Estimated by a model fitted to DFT

[estimated HSE06] wurtzite GaN, Cr_i defect and Sc on the Ga sublattice on neighbouring sites (remark: shallow levels aren't counted): transition level above valence band (+2/+1) = 1.65 eV
[ML-HSE06] low quartz (SiO2), Cu interstitial immediately neighbouring a single Re atom replacing Si: E_B (neutral) = 2.64 eV
[ML-predicted HSE06] zinc-blende CdTe, vacancy of Te next to interstitial Cr (remark: shallow levels aren't counted): location of ε(+1/0) above the valence band edge = 1.02 eV
[ML-estimated HSE06] fluorite CeO2, silicon at a cerium site next to a Cr_i interstitial: energy gain upon Si_Ce(0) + Cr_i(-1) → Si_Ce–Cr_i(-1) = 1.11 eV
[ML-predicted HSE06] hafnon (HfSiO4), one Mn atom in place of a host Si atom as a nearest neighbour of a vacancy left by a missing O atom (remark: shallow levels aren't counted): position of the +4/+3 level above the VBM = 0.15 eV
[ML-estimated HSE06] zircon, ZrSiO4, Al_Zr-Re_Si complex (remark: shallow levels aren't counted): energy of the 0/-1 transition above the valence band top = 4.58 eV
[estimated HSE06] cuprite Cu2O, Be atom occupying a Cu site next to Be in place of one Cu atom (remark: shallow levels aren't counted): location of ε(+2/0) above the valence band edge = 1.09 eV
[ML-predicted HSE06] beta-Si3N4, Na on Si's site next to interstitial Li: binding energy (positive if they attract) (Na_Si(-3) + Li_i(+1) → Na_Si–Li_i(-2)) = 2.71 eV
[surrogate HSE06] YOF [R-3m], migration of interstitial sodium, rhombohedral, charge +1: hopping barrier for long-range diffusion = 1.7 eV
[surrogate HSE06] zinc-blende GaAs [F-43m], substitutional In on the Ga site and the Cl-on-As substitution on neighbouring sites: binding energy (positive if they attract) (Cl_As(0) + In_Ga(0) → Cl_As–In_Ga(0)) = 0.42 eV
[estimated HSE06] monoclinic ZrO2, La-on-Zr substitution as a nearest neighbour of an interstitial C atom (remark: shallow levels aren't counted): +3/0 charge-state transition energy above the VBM = 2.97 eV
[ML-predicted HSE06] silicon, Ag_Si substitutional defect and one Zn atom in place of a host Si atom side by side (remark: shallow levels aren't counted): ε(+1/0) referenced to the valence band edge = 0.09 eV
[surrogate DFT-HSE06] theta-Al2O3 [C2/m], interstitial Cr next to interstitial vanadium (V, which isn't a vacancy) (remark: shallow levels aren't counted): (2+/3+) level relative to the valence band maximum = 2.76 eV
[ML-HSE06] wurtzite BeO [P63mc], Sc at a site normally held by Be as a nearest neighbour of a single Na atom replacing Be: E_B (neutral) = 7.74 eV
[estimated HSE06] Si2N2O [Cmc21], complex of Cu substituting for Si and an I atom occupying an O site (remark: shallow levels aren't counted): E(-1/-2) − E_VBM = 3.51 eV
[ML-predicted HSE06] monoclinic HfO2, Na_i defect and an extra Li atom between lattice sites on neighbouring sites: binding energy in the neutral charge state = 0.74 eV